Estimates, from a fitted model

For each compound: ML-estimated elastic constant C12 [GPa]; ML-estimated formation enthalpy [eV/at.]; ML-estimated polycrystalline bulk modulus [GPa]; ML-estimated Young modulus [GPa]
rubidium silver bismuth chloride (Rb2AgBiCl6), 20.9, -1.5, 26.8, 23
ordered Cs0.5K0.5Cl (Fm-3m), 7.5, -2.3, 16.9, 21
F2 (P63/mmc), 3.57, -0.22, 3.87, 9
P0.13Sc0.87Se2, 27.0, -1.4, 47.4, 56
ZnC0.2Si0.8O3, 70, -2.4, 96, 120
BaCd2InP3, 34.6, -0.56, 48.6, 72
Nb10.1Ni2.9, 122, -0.10, 203, 210
BiH3, 10.9, 0.28, 13.4, 19
Mn3.7Ge0.3, 78, -0.08, 119, 180
Al0.8Co6.32Ta0.2552W0.6248, 162, -0.11, 209, 250
Ca2.99Mg0.01Al0.03Fe1.97Si3O12, 89, -3.0, 156, 220
Mn4Ge7, 41.0, -0.09, 91, 140
La3P6N13, 109, -1.1, 145, 200
Ca3Nb2ZnO9, 105, -3.0, 146, 170
As0.82Ru0.18, 65, -0.28, 121, 190
Mg3Al6H4O14, 79, -2.9, 150, 290